# Machine-learning estimates for real and hypothetical materials

compound & space group & system & method & work function [eV] \\
\hline
Mg$_{3}$N$_{4}$Zn(100) slab & P4/mmm & - & ML-r2SCAN meta-GGA & 3.57 \\
Sc$_{3}$Co$_{2}$NiIr$_{6}$(110) slab & Ima2 & - & ML-GGA-PBEsol & 4.25 \\
Ni3Al4Ge3 & Im-3m & (111) surface & ML-r2SCAN meta-GGA & 4.40 \\
Ti5Fe6Al & Immm & (120) surface & ML-r2SCAN meta-GGA & 3.95 \\